Formula; Space group; System; Functional; Remark; Result
hexagonal MgBaOSe; P6_3, hexagonal; -; ML-r²SCAN; -; F_vib(100 K) 34.6 meV atom⁻¹
rhombohedral V2NiO6; R3, rhombohedral; -; ML-r²SCAN; -; volume dependence of the magnetic moment, ∂ln m/∂ln V -0.02
amorphous As11Te77Se12; -; -; ML-r²SCAN+rVV10; a learned potential made the glass; average distance between bonded atoms 2.742 angstrom
MnCo3Y4; Pm; -; ML-r²SCAN; -; maximum on-site magnetic moment 3.54 μ_B
MgZrGa2; P4/mmm; -; ML-r²SCAN; -; reflectivity at 450 nm 55.6 %
hexagonal CaP(10-10)/cubic ZnSe(110) heterojunction; -; -; ML-r²SCAN+rVV10 with HSE06 band edges; -; conduction band step from ZnSe to CaP -0.08 eV
monoclinic In3Be3AsP2Se3; P2_1, monoclinic; at 300 K; ML-r²SCAN+rVV10; -; heat capacity at constant volume (Cv) 1.66 MJ/(m³ K)
monoclinic PdKF3; P2_1/m, monoclinic; -; ML-r²SCAN; -; highest LO phonon frequency at Γ 586 1/cm
CsN3; I4/mcm; -; ML-r²SCAN; -; energy separation to the next conduction band 0.08 eV
rhombohedral CrCuS2; R3m, rhombohedral; -; ML-r²SCAN; -; width of the largest phonon bandgap 13 1/cm
tetragonal Rb2CsSbSe5; I-42m, tetragonal; -; ML-r²SCAN+rVV10 shifted to the HSE06 gap; -; birefringence at 589 nm 0.35
monoclinic Au2Pt6CdZrY4; Pm, monoclinic; -; ML-r²SCAN; -; crystallographic density Dx 12.7 g cm⁻³
triclinic Pb2MnFe2B2V4O18; P-1, triclinic; -; ML-r²SCAN+U; -; TCW -29 K
BaLaHg8B2; P6/mmm; -; ML-r²SCAN; -; lowest principal unscreened plasma frequency 3.25 eV
triclinic C34H32N2Rh2; P-1, triclinic; -; ML-r²SCAN+rVV10; -; average volume per atom 9.26 A^3/atom
hexagonal Sn2AlMg2; P6_3/mmc, hexagonal; -; ML-r²SCAN; -; Drude plasma energy (maximum over directions) 6.92 eV